ML-r2SCAN gives tetragonal Sr5Cu2Sn (I4/mcm, #140) a resistivity–mean free path product (ρλ) of 47 ×10⁻¹⁶ Ω m².

ML-r2SCAN predicts that tetragonal Nd2Sc2Ga2O (I4/mmm, #139) has a spectral extent of optical hyperbolicity of 0.00 eV.

ML-r2SCAN predicts that tetragonal La2MnGaC (P4/mmm, #123) has a ρ of 6.2 g/cm3.

ML-r2SCAN gives rhombohedral Ti19Si9Au4C4 (R3m, #160) a SOC-corrected formation energy of -0.7 eV/atom.